Q: What does ML-r2SCAN+rVV10 give for the neodymium cadmium antimonide Nd$_{2}$CdSb$_{4}$ (#115)?
A: The ΔH$_{f}$ is -0.85 eV/atom.

Q: What does ML-DFT-r2SCAN give for a (121)-oriented ordered In$_{0.5}$Al$_{1.5}$O$_{3}$ surface (#4)?
A: The surface energy σ is 1.62 J/m^2.

Q: What does ML-r2SCAN+U give for Mg$_{12}$V$_{7}$FeGe$_{12}$O$_{48}$ (#1)?
A: The modulus of rigidity (G) is 77 GPa.

Task: estimate the ML-r2SCAN+rVV10 result for the VC(110)/CuAu(101) interface (remark: this method failed a lab check).
Answer: W$_{sep}$ 3.02 J/m^2